Within ML-r2SCAN+rVV10, amorphous boron aluminum oxynitride (B$_{0.73}$Al$_{0.27}$O$_{0.782}$N$_{0.479}$) (remark: a learned potential made the glass) is found to have a formation energy E$_{f}$ of -2.00 eV per atom.